{"formula": "ZrPd3 on AlGaN2(000-1)", "xc": "ML-DFT-r2SCAN", "interfacial energy per unit area (γ_int) [J m⁻²]": 1.87}